At the ML-r²SCAN+rVV10 with HSE06 band edges level, the interface between Cu(001) and BaWO4(001) (scheelite type) shows a φBn of 1.86 eV.
According to ML-r2SCAN, crystalline NiRuN2/amorphous HfO2, with 2 interfacial O atoms per nm² (remark: a learned potential made the glass; this method failed a lab check) has an effective workfunction Φ_eff of 4.85 eV.
According to ML-HSE06, Zn substituting for As in aluminum arsenide (AlAs) (space group F-43m) (remark: further charges may be stable) has an acceptor ionization energy (-1/0) of 1.30 eV.
According to ML-r²SCAN+rVV10, Cs3Nd2YTe2Se4 (space group P21) has a low-frequency dielectric constant of 12.6.
According to ML-r2SCAN, KLuO2 (space group R-3m) (temperature: 300) has a mean κ_lat at 300 K with no phonon–isotope scattering (r2SCAN phonon BTE) of 10.5 W/m·K.
According to ML-r²SCAN+rVV10 with HSE06 band edges, C2/c Y2SiO5(10-1) on Imma Zn2SnO4(001) [spinel (100)] has a valence-band edge of Y2SiO5 above that of Zn2SnO4 of -0.90 eV.
At the ML-r2SCAN level, the Co3Si6H(01-12) surface (space group R-3m) shows a work function of 4.91 eV.
At the ML-RPBE level, the Zn8Fe(011) surface (space group P212121) shows an OH adsorption energy (RPBE) of -0.15 eV.
At the ML-HSE06 level, melt-quenched amorphous Ge0.15Sb0.04Te0.32S0.49 (remark: a learned potential made the glass) shows a predicted bandgap energy with band tails omitted of 1.93 eV.
At the ML-r2SCAN level, the HfFeCo(101) surface (space group Imma) shows a specific surface energy of 2.60 J/m^2.
According to ML-r²SCAN with HSE06 band edges, the S self-interstitial in Zn2OS (space group P3m1) (remark: further charges may be stable) has an E(0/+1) - E_VBM of 0.70 eV.
At the ML-r²SCAN+rVV10 level, the interface between NiAl(110) and TiO2(101) (rutile structure) (remark: this method failed a lab check) shows an interface separation energy of 1.20 J/m^2.